# Output of a DFT surrogate for materials that may not exist (not simulated directly)

Task: estimate the ML-r²SCAN+rVV10 result for boron silicon oxynitride glass (B0.51Si0.49O0.909N0.557) (remark: a learned potential made the glass).
Answer: material density 2.2 g cm⁻³